Surrogate-model predictions

compound	functional	remark	work of separation [J/m2]
calcium(110) grown on magnesium tetraboride (100)	surrogate r²SCAN+rVV10	this method failed a lab check: work of separation	2
ruthenium diboride (110) grown on chrome carbide (001)	surrogate r²SCAN+rVV10	-	4.7
Im-3m Mo(100) on I4/mmm NbPd3(101)	surrogate r²SCAN+rVV10	-	5.3
P-6m2 TaN(10-11) on Pnma K2SO4(001)	surrogate r²SCAN+rVV10	this method failed a lab check: work of separation	0.9
titanium digermanide (111) grown on VNi3(101)	surrogate r²SCAN+rVV10	-	4.3
PtTe(0001) grown on hafnium(0001)	surrogate r²SCAN+rVV10	-	2.3
tantalum diboride (10-12) grown on titanium monoxide (20-1)	surrogate r²SCAN+rVV10	-	3.2
Pd16S7(110) grown on vanadium(110)	surrogate r²SCAN+rVV10	-	4.6
hexagonal cobalt(10-11) grown on boron(10-11)	surrogate r²SCAN+rVV10	this method failed a lab check: work of separation	4.2
P-3m1 Ni2In3(10-10) on Fm-3m Co2MnSi(111)	surrogate r²SCAN+rVV10	-	3.4
Fm-3m Rh2P(110) on Pnnm FeAs2(001)	surrogate r²SCAN+rVV10	this method failed a lab check: work of separation	2.6
strontium(10-11) grown on lanthanum oxyselenide (01-11)	surrogate r²SCAN+rVV10	this method failed a lab check: work of separation	1
P4/mmm CoPt(101) on Fm-3m TbTe(100)	surrogate r²SCAN+rVV10	-	2.3
rhombohedral lanthanum aluminate (0001) grown on MgB9N(0001)	surrogate r²SCAN+rVV10	-	1.8
zirconium monotelluride (10-10) grown on titanium carbide (100)	surrogate r²SCAN+rVV10	-	0.4
NbPd3(101) grown on tantalum monoboride (111)	surrogate r²SCAN+rVV10	-	4.8
titanium monoboride (001) grown on hafnium germanate (001)	surrogate r²SCAN+rVV10	this method failed a lab check: work of separation	2.2
aluminum phosphide (111)B grown on magnesium germanide (111)	surrogate r²SCAN+rVV10	-	0.9
copper(110) grown on ScNi2(100)	surrogate r²SCAN+rVV10	-	3.9
tetraindium triselenide (010) grown on lead sulfide (100)	surrogate r²SCAN+rVV10	-	0.3
niobium ditelluride (20-1) grown on magnesium(0001)	surrogate r²SCAN+rVV10	-	0.8
HoHg(110) grown on Y2BiO2(101)	surrogate r²SCAN+rVV10	-	1.7
P4/mmm TiAl(101) on Fd-3m Bi2Ir2O7(111)	surrogate r²SCAN+rVV10	-	4.3
Nb4O5(100) grown on potassium hexafluorosilicate (110)	surrogate r²SCAN+rVV10	this method failed a lab check: work of separation	0.6
LiTl(100) grown on barium fluoride (110)	surrogate r²SCAN+rVV10	this method failed a lab check: work of separation	0.8
Pm-3m NdZn(100) on Fd-3m LaRh2(100)	surrogate r²SCAN+rVV10	-	3.3
hexagonal zinc sulfide (0001)A [4H polytype] grown on bismuth triiodide (0001)	surrogate r²SCAN+rVV10	-	0.6
zirconium digermanide (010) grown on holmium arsenide (100)	surrogate r²SCAN+rVV10	-	1.6
rhodium silicide (100) grown on bismuth(01-12)	surrogate r²SCAN+rVV10	-	1.5
pentatungsten trisilicide (101) grown on cadmium oxide (100)	surrogate r²SCAN+rVV10	this method failed a lab check: work of separation	2.3
molybdenum(110) grown on sodium selenide (110)	surrogate r²SCAN+rVV10	this method failed a lab check: work of separation	1.3
Co2AlSi2(0001) grown on AuZn(111)	surrogate r²SCAN+rVV10	-	2.3